Mg5TeSe3S [Im-3m, #229]
functional: ML-r²SCAN+rVV10
Tr(κL)/3 of the isotopically pure material at 300 K (BTE, r2SCAN functional): 4.1 W/(m K)

SnSb4As3 [Pm, #6]
functional: ML-r²SCAN+D4
bulk modulus: 34.5 GPa

Cu8Ge3SbTe4 [R-3m, #166]
functional: ML-DFT-r2SCAN
bulk modulus: 77 GPa

amorphous Ta48Hf26Al26 oxide
functional: ML-r²SCAN+rVV10
remark: a learned potential made the glass
gravimetric density: 7.28 g/cm3